amorphous AlAsSe (atomic ratio Al:As:Se = 9:11:80) | ML-r2SCAN+D3 (remark: a learned potential made the glass) | formation energy per atom (ΔE$_{f}$) -0.10 eV/atom
Fr$_{6}$Rb$_{3}$La$_{2}$GdF$_{18}$ [C2] | ML-r2SCAN+rVV10 | ΔH$_{f}$ -3.52 eV/atom